Machine-learning estimates, not calculations

Crystal; Theory; W_sep [J/m²]
P63/mmc PtSb(10-10) on I41/amd YSi2(001); estimated r2SCAN+rVV10; 1.42